Machine-learning estimates for known or invented materials (not calculations).

Na3Y2Mg3Bi3I6Cl18 (Imm2) by ML-HSE06 hybrid DFT => predicted band gap 3.5 eV
Te2GeSe2S (P-1) by ML-HSE06 hybrid DFT => predicted band gap 1.1 eV
Cd2ZnBeS4 (I-4) by ML-GW (G0W0 from r2SCAN) => predicted band gap 3.5 eV
HfZrGeO6 (#150) by ML-HSE06 hybrid DFT => predicted band gap 5.5 eV